Machine-learning estimates (not first-principles results)

* Cd3BeSe4 (space group P-43m), Li on Be's site: ML-r2SCAN with HSE06 band edges (remark: further charges may be stable) transition level above valence band (0/-1) 0.2 eV
* CuB3TeS4 (space group P1): ML-DFT (r2SCAN) predicted band gap 1.6 eV